## Mg₄Cd₂Ga₆Se₉S₆ (I4̄2m)
ML-r²SCAN and r²SCAN+rVV10 results
static dielectric constant: 8.5

## BaBr2·2H2O (C2/c)
ML-r²SCAN and r²SCAN+rVV10 results
static dielectric constant: 8.1